{"formula": "(001)-oriented La3In4Zn2 surface", "sg": "C2/m, monoclinic", "xc": "ML-r²SCAN", "work function φ [eV]": 3.59}